## orthorhombic SnPtSb2 (Cmcm, No. 63)
ML-r2SCAN+rVV10 results
rigidity modulus: 29.8 GPa